CaPdF$_{6}$(12$\bar{3}$2) on In$_{2}$O$_{3}$(100) was studied in ML-r2SCAN+rVV10 (remark: this method failed a lab check), where its work of separation per unit area equals 1.13 J/m². IrSi on H-terminated diamond(001) was studied in ML-r2SCAN meta-GGA, where its interface energy per unit area equals 2.07 J/m². Zn$_{7}$In$_{16}$HgTe$_{16}$Se$_{16}$ in P$\bar{1}$, No. 2 was studied in ML-r2SCAN+rVV10, where its elastic shear modulus equals 14.6 GPa. Within an ML model of a dielectric-dependent hybrid with spin–orbit coupling, β-Ga2O3/β-Al0.5In0.5GaO3 on β-Al1.5Ga0.5O3(010) (remark: this method failed a lab check) is found to have a valence-band offset (β-Ga$_{2}$O$_{3}$ minus β-Al$_{0.5}$In$_{0.5}$GaO$_{3}$) of -0.30 eV.